Surrogate-model predictions for known or invented materials

[ML-r²SCAN] ZrC on Ge(111): areal energy density of the interface = 0.50 J m⁻²
[ML-HSE06] Gd3AgSiS7 (P63, #173): estimated E_gap = 2.76 eV
[ML-r2SCAN+U] UMnSb2AsO11 (C2/m, #12) (remark: without LO-TO splitting): highest Γ-point phonon frequency = 804 cm^-1
[ML-HSE06 on a learned potential's paths] Ca6Mg(CO3)7 (R-3, #148), interstitial Ca diffusion, ion charge: 2, path: the easiest: migration barrier = 0.84 eV
[ML-r²SCAN] PdCu on InAlP2(001): areal energy density of the interface = -0.09 J m⁻²
[ML-HSE06] LiCa2VO5 (I4/mcm, #140): estimated E_gap = 3.28 eV
[ML-r²SCAN] Be3LaBiMn3 (P4/mmm, #123): G = 38.2 GPa
[ML-HSE06] Sr2MgAg3Sb4 (P-4m2): estimated E_gap = 0.00 eV
[ML-r2SCAN+rVV10 with HSE06 band edges] CuAlSn2P4 (Pmn21, #31), Cu_{Sn}, optimal growth conditions for forming the defect (remark: further charges may be stable): energy of defect formation with the Fermi level at the gap centre = 1.71 eV
[ML-r2SCAN+rVV10] Mo (110)/ScB2 (10−11) stack (remark: this method failed a lab check): W_sep = 4.03 J m⁻²
[ML-r2SCAN+rVV10] Ta2TeSe6 (2L) (remark: this method failed a lab check): work of separation W_sep = 0.322 J m⁻²
[ML-LDA] Nb3Au4 (Cmce, #64): E_form = -0.17 eV per atom